Rough figures, taken from calculations and perturbed at random.

The VBO (first layer relative to the second layer) for the Zn0.0625Cd0.9375S0.75Se0.25/InP heterojunction, pseudomorphic on InP(110), according to approximate HSE06+SOC, is about -0.8 eV.
The approximate HSE06+SOC prediction for the VBO (first layer relative to the second layer) of the AlAs1−xSbx (x = 0.25)/InxGa1−xAs (x = 0.4375) heterojunction, pseudomorphic on InP0.9375Sb0.0625(110) is -0.28 eV.
The predicted VBO (first layer relative to the second layer) for GaAs0.0625P0.8125Sb0.125/Al0.4375Ga0.5625P on In0.0625Ga0.9375P(001), using approximate HSE06+SOC, is 0.9 eV.
The VBO (first layer relative to the second layer) for AlAs0.4375P0.5625/In0.25Ga0.75P on GaAs(001), according to approximate HSE06+SOC, is about -0.3 eV.
For InP/In0.875Ga0.125As0.5P0.5 on InP(001), we find the approximate HSE06+SOC VBO (first layer relative to the second layer) to be -0.3 eV.
For a system consisting of the ZnxCd1−xSe (x = 0.1875)/AlP1−xSbx (x = 0.75) heterojunction, pseudomorphic on GaSb(110), the approximate HSE06+SOC VBO (first layer relative to the second layer) is -1.04 eV.
Note on the GaAs/InxAl1−xP (x = 0.375) heterojunction, pseudomorphic on GaAs(001): VBO (first layer relative to the second layer) with approximate HSE06+SOC is 1.0 eV.
Question: For the GaAs1−xSbx (x = 0.0625)/Zn0.25Cd0.75S0.8125Se0.1875 heterojunction, pseudomorphic on Ge(110), what is the VBO (first layer relative to the second layer) in approximate HSE06+SOC? Answer: about 1.2 eV.
When the In0.5625Al0.4375As0.0625P0.9375/GaAs heterojunction, pseudomorphic on GaAs(001) is treated with approximate HSE06+SOC, the VBO (first layer relative to the second layer) is -0.78 eV.
The short answer is that the approximate HSE06+SOC VBO (first layer relative to the second layer) for Al0.1875Ga0.8125As/GaAs on Al0.0625Ga0.9375As(001) is about -0.3 eV.
We report the approximate HSE06+SOC VBO (first layer relative to the second layer) for the InP/In0.5Al0.125Ga0.375As heterojunction, pseudomorphic on InP(001) as -0.40 eV.
Property: VBO (first layer relative to the second layer); system: the Si1−xGex (x = 0.125)/Si1−xSnx (x = 0.09375) heterojunction, pseudomorphic on Ge(110); approximate HSE06+SOC value: about -0.03 eV.
Here the VBO (first layer relative to the second layer) for the BaZrxGe1−xO3 (x = 0.5)/BaTiO3 heterojunction, pseudomorphic on KTaO3(001) is given by approximate dielectric-dependent hybrid+SOC as -0.52 eV.
At the approximate HSE06+SOC level, the VBO (first layer relative to the second layer) for the InxAl1−xAs (x = 0.25)/In0.5625Al0.125Ga0.3125As0.5P0.5 heterojunction, pseudomorphic on AlP0.5625Sb0.4375(001) is -0.30 eV.
Result for In0.375Al0.5625Ga0.0625As/In0.4375Al0.5625As0.875P0.125 on InP(110), approximate HSE06+SOC level, VBO (first layer relative to the second layer): about 0.12 eV.
If you need the VBO (first layer relative to the second layer) for In0.75Ga0.25As/In0.5625Al0.4375As on InP(001), approximate HSE06+SOC gives 0.15 eV.
Checked the approximate HSE06+SOC VBO (first layer relative to the second layer) for the Hg0.6875Zn0.3125S0.6875Te0.3125/ZnTe heterojunction, pseudomorphic on ZnTe(001) and got about 0.02 eV.
In the case of the In0.5625Ga0.4375As0.5P0.5/In0.6875Al0.3125As0.5625P0.4375 heterojunction, pseudomorphic on InP(001), the VBO (first layer relative to the second layer) from approximate HSE06+SOC is about 0.25 eV.
